Surrogate-model predictions

{"formula": "bixbyite In2O3", "sg": "Ia-3", "case": "N on O's site next to interstitial Be", "xc": "estimated HSE06 hybrid DFT", "binding energy (positive if they attract) (Fermi level at the conduction band's bottom) [eV]": 1.52}
{"formula": "3C-SiC", "sg": "F-43m", "case": "B on C's site next to Ca on Si's site", "xc": "ML-HSE06 hybrid DFT", "binding energy (positive if they attract) (B_C(0) + Ca_Si(0) → B_C–Ca_Si(0)) [eV]": 1.77}
{"formula": "rutile GeO2", "case": "O-site F next to a Cu interstitial defect", "xc": "estimated HSE06 hybrid DFT", "binding energy (positive if they attract) (F_O(+1) + Cu_i(0) → F_O–Cu_i(+1)) [eV]": 0.34}
{"formula": "GaP", "case": "Ga-site In next to a Co interstitial defect", "xc": "surrogate HSE06 hybrid DFT", "binding energy (positive if they attract) (Fermi level at the conduction band's bottom) [eV]": 0.07}
{"formula": "monoclinic HfO2", "sg": "P21/c", "case": "P on O's site next to interstitial Cu", "xc": "ML-HSE06 hybrid DFT", "binding energy (positive if they attract) (P_O(+2) + Cu_i(+2) → P_O–Cu_i(+4)) [eV]": 0.11}
{"formula": "wurtzite BeO", "case": "Be-site W next to a Be vacancy defect", "xc": "ML-predicted HSE06 hybrid DFT", "binding energy (positive if they attract) (W_Be(0) + v_Be(-2) → W_Be–v_Be(-2)) [eV]": 0.57}
{"formula": "cuprite (Cu2O)", "case": "Fe interstitial defect next to a H interstitial defect", "xc": "ML-predicted HSE06 hybrid DFT", "binding energy (positive if they attract) (between neutral defects) [eV]": 1.21}
{"formula": "m-ZrO2", "case": "Zr-site Ag next to O-site Cl", "xc": "estimated HSE06 hybrid DFT", "binding energy (positive if they attract) (Ag_Zr(0) + Cl_O(+3) → Ag_Zr–Cl_O(+3)) [eV]": 1.69}